Rough figures, taken from calculations and perturbed at random

[approximate HSE] wurtzite ZnO (P63mc), vacancy of Zn next to a vacancy of Zn (remark: the host may rearrange around v_Zn–v_Zn(-1)): binding energy (positive if they attract) (v_Zn(-1) + v_Zn(0) → v_Zn–v_Zn(-1)) = 0.79 eV